TcPt2Se3O12 (P1) | ML-DFT (r2SCAN) | G: 24 GPa
LaPtNbO6 (lanthanum platinum niobium oxide) (P21/m, No. 11) | ML-DFT (r2SCAN) | G: 56 GPa
Sc2AlAs3O12 (P21/c) | ML-r2SCAN+rVV10 | G: 69 GPa
GaInSe3S2 (Cc, No. 9) | ML-r2SCAN+D4 | G: 13 GPa
Pa3Ta7Pt4 (C2/m) | ML-DFT (r2SCAN) | G: 63 GPa
ZrTiRuC (zirconium titanium ruthenium carbide) (R3m, No. 160) | ML-DFT (PBEsol) | G: 81 GPa
MoNb7Y7Ca17O47 (R-3, No. 148) | ML-DFT (r2SCAN) | G: 62 GPa
ZrPd2Bi (P4/mmm) | ML-DFT (r2SCAN) | G: 29 GPa